Neural-network predictions for materials that may not exist.

When a film of ZrAl3 on GaP(110) is calculated with ML-r2SCAN with HSE06 band edges (remark: this method failed a lab check), the electron Schottky barrier is 1.1 eV.
We ran ML-HSE06+D3 on Ba2CuScO3S [P4/nmm] and found that its predicted bandgap is 3.0 eV.